ML-r2SCAN predicts that AlGeTe2Th2 (Immm) has a predicted E_gap of 0.0 eV.